Surrogate-model predictions

At the estimated DFT-HSE06 level, Fe on Si's site next to interstitial N in ZrSiO4 in I41/amd (remark: shallow levels aren't counted) shows a transition level below conduction band (+1/0) of 4.18 eV.
According to surrogate DFT-HSE06, interstitial C next to interstitial Cu in diamond cubic Si in Fd-3m has a binding energy (positive if they attract) (C_i(-1) + Cu_i(+1) → C_i–Cu_i(0)) of 1.38 eV.
At the surrogate DFT-HSE06 level, a defect pair of a F atom occupying an O lattice site and a C atom occupying an O lattice site in theta-Al2O3 in C2/m shows a binding energy (positive if they attract) (C_O(+4) + F_O(+1) → C_O–F_O(+5)) of -1.72 eV.
At the ML-predicted DFT-HSE06 level, a defect pair of a Sc atom occupying a Zn lattice site and a Na atom occupying a Zn lattice site in B4 ZnO shows a binding energy (positive if they attract) (Fermi level at the valence band's top) of 0.55 eV.
At the estimated DFT-HSE06 level, a defect pair of Cr in an interstitial position and a Zr atom occupying an Al lattice site in wurtzite AlN shows a binding energy (positive if they attract) (Fermi level at the valence band's top) of -1.44 eV.
At the estimated DFT-HSE06 level, F migration by the vacancy mechanism in AlAs in F-43m (zinc-blende, on As's site, paired with a vacancy of As, charge +3) shows a migration barrier of 2.44 eV.
According to ML-DFT-r2SCAN, Ar hopping between interstitial positions in rhombohedral YOF in R-3m (net charge 0) has a migration barrier of 1.27 eV.
At the ML-predicted DFT-HSE06 level, Sc on Si's site next to a vacancy of N in β-Si3N4 in P63/m (remark: shallow levels aren't counted) shows a transition level above valence band (-2/-3) of 5.72 eV.